Estimated by a model fitted to DFT

Crystal  Functional  Remark  Work of separation [J/m²]
Im-3m W(110) on P63mc BeO(11-20)  ML-r2SCAN+rVV10  this method failed a lab check: work of separation  1.23
Pm-3m ScPd3(100) on Immm V3B4(110)  ML-r2SCAN+rVV10  -  3.57
Th(111) on TaP(101)  ML-r2SCAN+rVV10  -  3.56
ScPd3(111) on Ir(111)  ML-r2SCAN+rVV10  -  4.52